A fitted model's guesses for known or invented materials (not first-principles results)

Task: estimate the ML-r2SCAN+rVV10 with HSE06 band edges result for 1L molybdenum ditelluride on a silver(100) electrode (remark: this method failed a lab check).
Answer: Φ$_{Bn}$ 0.47 eV

Q: What does ML-r2SCAN+rVV10 with HSE06 band edges give for monolayer MoS2 on NbN(100) (remark: this method failed a lab check)?
A: The Φ$_{Bn}$ is 0.26 eV.

Q: What does ML-r2SCAN+rVV10 with HSE06 band edges give for monolayer PtTe2 on Au(111) (remark: this method failed a lab check)?
A: The Φ$_{Bn}$ is 0.74 eV.

Task: estimate the ML-r2SCAN+rVV10 with HSE06 band edges result for 1L palladium disulfide on a zirconium silicon telluride electrode (remark: this method failed a lab check).
Answer: Φ$_{Bn}$ 0.93 eV

Task: estimate the ML-r2SCAN+rVV10 with HSE06 band edges result for monolayer GaTe on Nb(110) (remark: this method failed a lab check).
Answer: Φ$_{Bn}$ 0.62 eV

Task: estimate the ML-r2SCAN+rVV10 with HSE06 band edges result for 1L MoSSe (Se side down) on a lead(110) electrode (remark: this method failed a lab check).
Answer: Φ$_{Bn}$ 0.55 eV

Task: estimate the ML-r2SCAN+rVV10 with HSE06 band edges result for 1L arsenene on a niobium nitride (100) electrode (remark: this method failed a lab check).
Answer: Φ$_{Bn}$ 0.34 eV

Q: What does ML-r2SCAN+rVV10 with HSE06 band edges give for monolayer HfS2 on Td-WTe2 (remark: this method failed a lab check)?
A: The Φ$_{Bn}$ is 0.24 eV.

Task: estimate the ML-r2SCAN+rVV10 with HSE06 band edges result for 1L antimony telluride on a chromium(110) electrode (remark: this method failed a lab check).
Answer: Φ$_{Bn}$ -0.23 eV

Q: What does ML-r2SCAN+rVV10 with HSE06 band edges give for 1L titanium trisulfide on a tantalum carbide (100) electrode (remark: this method failed a lab check)?
A: The Φ$_{Bn}$ is 0.10 eV.

Task: estimate the ML-r2SCAN+rVV10 with HSE06 band edges result for monolayer phosphorene on Pd(111) (remark: this method failed a lab check).
Answer: Φ$_{Bn}$ 0.50 eV

Q: What does ML-r2SCAN+rVV10 with HSE06 band edges give for 1L gallium selenide on a nickel disilicide (111) electrode (remark: this method failed a lab check)?
A: The Φ$_{Bn}$ is 1.20 eV.

Task: estimate the ML-r2SCAN+rVV10 with HSE06 band edges result for 1L molybdenum diselenide on a Td-MoTe$_{2}$ electrode (remark: this method failed a lab check).
Answer: Φ$_{Bn}$ 0.94 eV

Task: estimate the ML-r2SCAN+rVV10 with HSE06 band edges result for 1L WSSe (Se side down) on a zirconium silicon telluride electrode (remark: this method failed a lab check).
Answer: Φ$_{Bn}$ 1.62 eV

Q: What does ML-r2SCAN+rVV10 with HSE06 band edges give for 1L gallium telluride on a nickel monoaluminide (110) electrode (remark: this method failed a lab check)?
A: The Φ$_{Bn}$ is 0.57 eV.

Q: What does ML-r2SCAN+rVV10 with HSE06 band edges give for monolayer SnS2 on Bi(0001) (remark: this method failed a lab check)?
A: The Φ$_{Bn}$ is 0.20 eV.

Task: estimate the ML-r2SCAN+rVV10 with HSE06 band edges result for 1L palladium diselenide on a zirconium carbide (100) electrode (remark: this method failed a lab check).
Answer: Φ$_{Bn}$ 0.86 eV

Task: estimate the ML-r2SCAN+rVV10 with HSE06 band edges result for 1L platinum diselenide on a molybdenum disilicide (110) electrode (remark: this method failed a lab check).
Answer: Φ$_{Bn}$ 0.85 eV

Q: What does ML-r2SCAN+rVV10 with HSE06 band edges give for 1L platinum disulfide on a palladium ditelluride electrode (remark: this method failed a lab check)?
A: The Φ$_{Bn}$ is 0.74 eV.

Task: estimate the ML-r2SCAN+rVV10 with HSE06 band edges result for 1L tin diselenide on a zirconium(0001) electrode (remark: this method failed a lab check).
Answer: Φ$_{Bn}$ 0.60 eV

Task: estimate the ML-r2SCAN+rVV10 with HSE06 band edges result for 1L antimonene on a Nb$_{2}$CS$_{2}$ electrode (remark: this method failed a lab check).
Answer: Φ$_{Bn}$ 1.59 eV

Task: estimate the ML-r2SCAN+rVV10 with HSE06 band edges result for 1L phosphorene on a cobalt disilicide (110) electrode (remark: this method failed a lab check).
Answer: Φ$_{Bn}$ 0.58 eV

Q: What does ML-r2SCAN+rVV10 with HSE06 band edges give for 1L tin monoxide on a platinum(110) electrode (remark: this method failed a lab check)?
A: The Φ$_{Bn}$ is 2.16 eV.

Q: What does ML-r2SCAN+rVV10 with HSE06 band edges give for 1L bismuth telluride on a Ta$_{2}$Se electrode (remark: this method failed a lab check)?
A: The Φ$_{Bn}$ is -0.73 eV.